Estimates for ideal, clean interfaces

estimated r²SCAN+rVV10 run on VRh3(100)/Sr2In2O5(100) interface (remark: this method failed a lab check: work of separation) finished: ideal work of separation = 2.83 J/m^2
estimated r²SCAN+rVV10 run on LaPt2(111)/SrSb2O6(11-20) interface (remark: this method failed a lab check: work of separation) finished: ideal work of separation = 3.45 J/m^2
estimated r²SCAN+rVV10 run on Cr3C2(100)/Co3O4(100) interface (remark: this method failed a lab check: work of separation) finished: ideal work of separation = 4.21 J/m^2
estimated r²SCAN+rVV10 run on I4/mmm In(001) on R-3m PdCoO2(01-15) finished: ideal work of separation = 2.57 J/m^2
estimated r²SCAN+rVV10 run on Sb2Te(0001)/hexagonal CdS(0001)B interface (remark: this method failed a lab check: work of separation) finished: ideal work of separation = 0.42 J/m^2
estimated r²SCAN+rVV10 run on LaMg(110)/YbPd(111) interface finished: ideal work of separation = 2.48 J/m^2
estimated r²SCAN+rVV10 run on Fe(110) on PdSi(011) (MnP structure) (remark: this method has passed no lab check, and failed one on pairs that react) finished: ideal work of separation = 3.47 J/m^2
estimated r²SCAN+rVV10 run on Im-3m Fe(110) on I4/mmm Sr2ZnN2(001) (remark: this method failed a lab check: work of separation) finished: ideal work of separation = 1 J/m^2
estimated r²SCAN+rVV10 run on NiMnSb(110)/Na2Se(111) interface (remark: this method failed a lab check: work of separation) finished: ideal work of separation = 0.53 J/m^2
estimated r²SCAN+rVV10 run on V3Sb(111)/PtAl(111) interface finished: ideal work of separation = 4.39 J/m^2
estimated r²SCAN+rVV10 run on Pd3Sn(110)/ThGe(100) interface finished: ideal work of separation = 2.87 J/m^2
estimated r²SCAN+rVV10 run on Nb4O5(101)/KHoS2(0001) interface (remark: this method failed a lab check: work of separation) finished: ideal work of separation = 0.87 J/m^2
estimated r²SCAN+rVV10 run on Hf(10-10)/SrMg2As2(10-11) interface (remark: this method failed a lab check: work of separation) finished: ideal work of separation = 1.62 J/m^2
estimated r²SCAN+rVV10 run on Sc4C3(110)/Sr3BiN(110) interface finished: ideal work of separation = 2.06 J/m^2
estimated r²SCAN+rVV10 run on P-4m2 Ga2AsP(112) [zincblende (110)] on Pnma GdScO3(100) finished: ideal work of separation = 1.46 J/m^2
estimated r²SCAN+rVV10 run on ZrSe2(0001)/Cs2O(0001) interface finished: ideal work of separation = 0.49 J/m^2
estimated r²SCAN+rVV10 run on ErMg(110)/CdTe(110) interface (remark: this method failed a lab check: work of separation) finished: ideal work of separation = 1.62 J/m^2
estimated r²SCAN+rVV10 run on Cs(110)/ThIr5(11-21) interface finished: ideal work of separation = 1.21 J/m^2
estimated r²SCAN+rVV10 run on MoSi2(001)/La2SiO5(010) interface (remark: this method failed a lab check: work of separation) finished: ideal work of separation = 1.36 J/m^2
estimated r²SCAN+rVV10 run on HgIn(11-20)/Cs2O(0001) interface (remark: this method failed a lab check: work of separation) finished: ideal work of separation = 0.46 J/m^2
estimated r²SCAN+rVV10 run on I4/mmm In(110) on P-3m1 MgBe2N2(10-11) (remark: this method failed a lab check: work of separation) finished: ideal work of separation = 0.38 J/m^2
estimated r²SCAN+rVV10 run on TmIn3(110)/CsS(011) interface (remark: this method failed a lab check: work of separation) finished: ideal work of separation = 0.67 J/m^2
estimated r²SCAN+rVV10 run on Cu3VS4(110)/Rh2O3(100) interface finished: ideal work of separation = 1.13 J/m^2
estimated r²SCAN+rVV10 run on Zr(0001)/BaAgP(11-20) interface (remark: this method failed a lab check: work of separation) finished: ideal work of separation = 2.2 J/m^2